Estimates, from a fitted model

# ML-estimated volume per atom [Å³]; ML-estimated thermal conductivity k [W/(m K)]; ML-estimated highest phonon frequency [cm⁻¹]
Mg2ZnH4S2O8 | 10.1 1.7 2637
La$_{6}$RuBr$_{10}$ (lanthanum ruthenium bromide) | 34 0.68 229
NiSnH$_{24}$C$_{6}$Se$_{12}$O$_{6}$ | 13.7 1.3 3145
Na2LiGaSb2 | 25 1.5 328
CsCa2Cu3Se5 | 24 0.8 249
YPt$_{3}$H$_{6}$ (yttrium platinum hydride) | 9.8 16 1578
Ba3 Cu3 K1 O28 Sr4 V7 | 14.8 1.7 961
Rb2FeC5N6O | 18.6 1.8 2230
Rb$_{4}$Pb$_{3}$I$_{10}$ (rubidium lead iodide) | 44 0.31 110
Nb-Co-Ag compound Nb$_{2}$CoAg | 16.0 22 266
Cs3 Ga2 Mn1 O14 P3 | 16.1 1.7 1188
Br2 Cd1 H8 O4 Pb2 Pt4 | 14.5 1.4 2256
B2 Ge1 Mo5 | 12.7 22 554
NbSiSb (P4/nmm) | 18.1 13 374
MnS2O5 | 14.2 2.8 1083
TmNiP (thulium nickel phosphide) | 16.2 14 309
KBaPN$_{0.2}$O$_{3.8}$ | 16.2 1.2 1125
ReAuSb$_{6}$ (rhenium gold antimonide) | 26 1.6 206
Ta$_{3}$ZnS$_{6}$ (tantalum zinc sulfide) | 18.9 2.9 434
Br2 Li1 O4 Re3 | 17.3 3.3 838
beryllium diphosphide | 16.0 38 659
BaAlAgF$_{6}$ (barium aluminum silver fluoride) | 14.1 1.0 627
Zn$_{34}$O$_{11}$ (zinc oxide) | 14.1 15 363
CsAg$_{7}$Te$_{4}$ (cesium silver telluride) | 26 0.19 172